Machine-learning estimates, not calculations

| Formula | Theory | Remark | W_sep [J m⁻²] |
|---|---|---|---|
| VN (100) [Fm-3m]/In (110) [I4/mmm] interface | ML-r²SCAN+rVV10 | - | 0.88 |
| Al (111)/fluorite-type CoSi2 (111) | ML-r²SCAN+rVV10 | this method has passed no lab check, and failed one on pairs that react | 2.34 |